Machine-learning estimates, not calculations

Within ML-predicted r2SCAN+rVV10, Cu3Sn(001) (Pmmn) on top of Ni(110) (Fm-3m) is found to have an ideal work of separation (W_sep) of 3.19 J/m2.
Within ML-predicted r2SCAN+rVV10, Fm-3m HoAs(100) on P63/mmc V2GaC(0001) is found to have an ideal work of separation (W_sep) of 2.66 J/m2.
Within ML-predicted r2SCAN+rVV10, P4/mmm TiAlN2(001) [rock salt (100)] on P4/nmm SnO(001) (remark: this method failed a lab check: work of separation) is found to have an ideal work of separation (W_sep) of 0.8 J/m2.
YB12(111) (Fm-3m) on top of InSe(0001) (R3m) was studied in ML-predicted r2SCAN+rVV10 (remark: this method failed a lab check: work of separation), where its ideal work of separation (W_sep) equals 0.3 J/m2.
Within ML-predicted r2SCAN+rVV10, RuB2(100) (Pmmn) on top of TbHg(111) (Pm-3m) is found to have an ideal work of separation (W_sep) of 3.23 J/m2.
Within ML-predicted r2SCAN+rVV10, Fm-3m HfN(100) on P21/c NdS2(010) (remark: this method failed a lab check: work of separation) is found to have an ideal work of separation (W_sep) of 1.41 J/m2.
Within ML-predicted r2SCAN+rVV10, Na(100) (Im-3m) on top of IrO2(100) (P42/mnm) is found to have an ideal work of separation (W_sep) of 2.71 J/m2.
Within ML-predicted r2SCAN+rVV10, TmOI(001) (P4/nmm) on top of BaB2Se6(001) (Cmce) is found to have an ideal work of separation (W_sep) of 0.2 J/m2.